ML estimates for known or invented materials (not first-principles results).

Crystal; Symmetry; Theory; Result
R-3m SrCN2(01-12) on R-3c LaAlSe3(10-14); -; ML-r2SCAN+rVV10; shortest interfacial contact distance 2.16 angstrom
Cu2MgSiTe2S2; C2, no. 5; ML-r2SCAN meta-GGA; predicted electronic band gap E_g with SOC included 1.41 eV
TiNbPt4Mg2 intermetallic; P42/mnm, no. 136; ML-r2SCAN meta-GGA; magnetic moment per atom 0.001 μB/atom
Y6As2P3S; C2/m, no. 12; ML-r2SCAN meta-GGA; imaginary dielectric function ε_2(633 nm) 7.2